Estimates, from a fitted model

For each compound: ML-estimated heat conductivity [W/(m K)]; ML-estimated bulk modulus B [gigapascals]
KInSn2O6 = 5.9 125
Cs0.6Rb0.4Cl = 0.8 17.1
Al5AgO8 = 5.5 166
Co2Si3Se3 = 12 121
NaNb3SBr7 = 1.0 27.5
KAgMo4Se3S6 = 2.7 60
Tl3SbTe3 = 0.34 18.1
In1.92Ga0.08O3 = 8 180
Mg1.95Cd0.05Si = 5.2 54
orthorhombic LiTiNiF7 (space group Cmcm) = 2.1 50
PdC2 = 36 136
AgNdTe2 = 0.9 46.1
Si3Ru = 14 166
K3Lu2V3MoO15 = 1.7 53
Li2HfSeO6 = 3.3 119
Ag7Se2N2F5 = 0.60 41.9